CuTiF6 in I-43m, (110) face, from the bulk band edges; ML-r²SCAN+U; ionization potential 9.26 eV